Properties predicted by machine learning

## Pd4AuZn4 intermetallic in I4/mmm
ML-r2SCAN meta-GGA results
elastic stiffness constant C33: 184 GPa

## AgZn5Ga intermetallic in P4/mmm
ML-r2SCAN meta-GGA results
elastic stiffness constant C33: 99 GPa

## Hf8Ti32Ni7Rh intermetallic in P3m1
ML-r2SCAN meta-GGA results
elastic stiffness constant C33: 205 GPa

## InFeIr6 in P4/mmm
ML-r2SCAN meta-GGA results
elastic stiffness constant C33: 405 GPa

## TlInSiSe4 in P63
ML-r2SCAN+rVV10 and r2SCAN results
elastic stiffness constant C33: 39 GPa

## Cu3GaTe4 in R3m
ML-r2SCAN+rVV10 results
elastic stiffness constant C33: 95 GPa

## Ca2Cd2SiPt in C2
ML-r2SCAN+rVV10 results
elastic stiffness constant C33: 103 GPa

## CeCa2H7 in P41212
ML-r2SCAN and PBEsol+U results
elastic stiffness constant C33: 112 GPa

## Ba5Fe5S14 (barium iron sulfide) in P1
ML-r2SCAN+U results
elastic stiffness constant C33: 71 GPa

## Y2BiSe (yttrium bismuth selenide) in Cmcm
ML-r2SCAN meta-GGA results
elastic stiffness constant C33: 124 GPa

## MgRh2Zn3Si2 in P3m1
ML-r2SCAN meta-GGA results
elastic stiffness constant C33: 204 GPa

## VCu4Au5 intermetallic in P4/mmm
ML-r2SCAN meta-GGA results
elastic stiffness constant C33: 167 GPa

## NbAlAu3 intermetallic in P2_1
ML-r2SCAN meta-GGA results
elastic stiffness constant C33: 226 GPa

## BaAgSn3 intermetallic in I4mm
ML-r2SCAN meta-GGA results
elastic stiffness constant C33: 81 GPa

## La3NiRh2Sc3 in P-62m
ML-r2SCAN meta-GGA results
elastic stiffness constant C33: 94 GPa

## Y6Ir2Al intermetallic in Immm
ML-r2SCAN meta-GGA results
elastic stiffness constant C33: 112 GPa

## CsVO2Cl2 in Pnma
ML-r2SCAN+rVV10 results
elastic stiffness constant C33: 30 GPa

## MgZrNi2Al4 in Amm2
ML-r2SCAN meta-GGA results
elastic stiffness constant C33: 207 GPa

## Ba3Al4Zn14Ir in I-4m2
ML-r2SCAN meta-GGA results
elastic stiffness constant C33: 97 GPa

## La15Sb6Ir2Ru in Pbam
ML-r2SCAN meta-GGA results
elastic stiffness constant C33: 88 GPa

## LaMgPdGe2 (lanthanum magnesium palladium germanide) in P4/nmm
ML-r2SCAN meta-GGA results
elastic stiffness constant C33: 135 GPa

## benitoite-type BaTiSi3O9
ML-r2SCAN meta-GGA results
elastic stiffness constant C33: 221 GPa

## V6Mo5Ir intermetallic in Immm
ML-r2SCAN meta-GGA results
elastic stiffness constant C33: 415 GPa

## CeMg2GeW5N7 in P4mm
ML-r2SCAN+rVV10 results
elastic stiffness constant C33: 352 GPa